Values estimated by a neural network (not first-principles results)

Calculations on SrTb2S4 [Fd-3m] with ML-DFT (r2SCAN) yield a Young's modulus of 37 GPa.
With ML-DFT (r2SCAN), we obtain for Ca6SiO8 [Fm-3m] a Young's modulus of 195 GPa.